Neural-network predictions for possibly hypothetical materials (not simulated directly):

Cs7O3 (R-3m)
functional: ML-r2SCAN meta-GGA
estimated E_gap: 0.00 eV

BL Nb3SI7
functional: ML-r2SCAN+rVV10
remark: this method failed a lab check
work of separation: 0.256 J/m²

YSbO4 (I41/amd), Sb vacancy, in the growth that favours it most
functional: ML-r2SCAN with HSE06 band edges
remark: further charges may be stable
formation energy (EF = Eg/2): 6.81 eV

LaPt4Si12 (Im-3)
functional: ML-r2SCAN meta-GGA
G: 18.0 GPa

Zn2GeO5 (010) surface (Imm2), from the bulk band edges
functional: ML-HSE06 hybrid DFT
ionization energy: 8.30 eV

Ti4SnGe6TcF32 (Cm)
functional: ML-HSE06 hybrid DFT
estimated E_gap: 3.09 eV

Mn2FeO3 (Ibam)
functional: ML-HSE06 hybrid DFT
high-frequency dielectric constant ε∞: 4.55

KTaO3/LaYO3 on BiScO3(001)
functional: an ML model of a dielectric-dependent hybrid+SOC
remark: this method failed a lab check
barrier height for electrons going from the first layer to the second layer: 3.12 eV

Au2HfAl (110) surface (Fm-3m)
functional: ML-r2SCAN meta-GGA
surface energy per unit area: 1.34 J/m²

Ag2CoTiS4 (I-4), S vacancy (VS)
functional: ML-r2SCAN with HSE06 band edges
remark: further charges may be stable
(0/−1) level relative to the valence band maximum: 1.75 eV

Y in Cu at 750 K
functional: ML-r2SCAN meta-GGA
GB segregation free energy: -1.42 eV

Ti2Te3S (11-23) surface (R-3m)
functional: ML-r2SCAN meta-GGA
r²SCAN ΔE_ads(H): -0.02 eV

BaLuAgO3 (P21/m)
functional: ML-r2SCAN meta-GGA
remark: without LO-TO splitting
highest-frequency Γ mode without LO–TO splitting: 590 cm⁻¹

BeCuMo4Pt2 (100) surface (I4mm)
functional: ML-r2SCAN meta-GGA
surface energy per unit area: 2.52 J/m²

amorphous strontium silicon yttrium oxide (Si/(Sr+Si+Y) = 0.27, Y/(Sr+Si+Y) = 0.1)
functional: an ML model of a learned potential
mass density: 4.10 g/cm3

hexagonal Zn(0001)/cubic YPt3(111)
functional: ML-r2SCAN+rVV10
remark: this method failed a lab check
work of separation: 2.81 J/m²